Estimates, from a fitted model

ML-estimated compression modulus [GPa]:
NiH₂SeO₅: 54
NaMgP: 42.5
hexagonal B₂S (#194): 95
CaPO3F: 59
Ba6Tb4Ni3Se3O24: 111
Nd4Zr4PbO15: 158
Ga2Ge6Mg3O18: 134
SiPdO₃: 57
Y₆Si₂Se₁₃: 60
K₃LaGe₂O₇: 60
Na₂Mg(CS₃)₂: 21.3
CaRhSn: 78
DyOs: 143
Sr₀.₈₅Ba₀.₁₅N₂O₆: 33.4
CoI₃: 14.0
Ga₄ReO₈: 174
K₂Ba(CS₃)₂: 16.5
S3Bi7: 44.9
cubic Cs₄Ge₂₃ (#223): 54
RbLiF4: 21.3
Ba₄Zr₃O₁₀: 137
Ce₂Ge₂O₇: 124
P63/mmc Y0.8Ce0.2: 36.9
Ta₀.₄₃W₀.₅₇B: 332